Provenance: each value below was estimated by a machine-learned model emulating the named method, and none was calculated or measured. Some random noise has been added.

The short answer is that the estimated r2SCAN+rVV10 relaxed work of adhesion for the Sb(0001)/bixbyite-type Sc2O3(110) interface with B at 2.9 atoms per nm² (remark: this method failed a lab check: a work of adhesion's change between two substrates) is 0.73 J/m².
Our estimated HSE06 estimate of the pair binding energy (neutral charge states, negative if unbound) for the nearest-neighbour pair of C at a site normally held by Mo and the Re_Mo substitutional defect in bulk 2H-MoS2 is 0.7 eV.
The short answer is that the estimated r2SCAN relaxed interfacial work of separation for W(110) bonded to Ta-ended TaN(10-12) (tungsten carbide structure) with 4.7e14 S atoms per square centimetre in between (remark: not checked against measurements) is 3.2 J/m².
Entry for an extra vanadium atom between lattice sites where Cr3Ga meets Si(111) (remark: an idealized interface): estimated r2SCAN dopant segregation energy = -2.20 eV.
The entry for interstitial vanadium held at a monovacancy with three B substituted in its first shell in Ge (Fd-3m) (remark: all defects neutral) records the estimated HSE06 incremental interstitial binding energy as 4.5 eV.
Estimated defect binding energy (pair and separate parts all uncharged, positive means bound) for La at a site normally held by Si immediately neighbouring the vanadium-on-Si substitution in Si2N2O (estimated HSE06): about 4.90 eV.
Checked the estimated r2SCAN interface segregation energy for an extra Sc atom between lattice sites at the junction of amorphous Al0.6Nd0.4O1.5 and Si(001) (remark: an idealized interface; a learned potential made the glass) and got -2.2 eV.
